# Surrogate-model predictions for real and hypothetical materials

## Zn impurity in HCP Co at T = 550 K
ML-DFT-r2SCAN results
grain boundary segregation free energy: -0.1 eV

## Cd(0001) on Al2O3(01−12) (corundum structure)
ML-r²SCAN+rVV10 results
remark: this method failed a lab check
separation work: 0.6 J m-2